Surrogate-model predictions

θ-Al2O3, selenium at an oxygen site beside nitrogen at an oxygen site by estimated HSE06 (remark: shallow levels aren't counted) => position of the +2/+1 level above the VBM 1.26 eV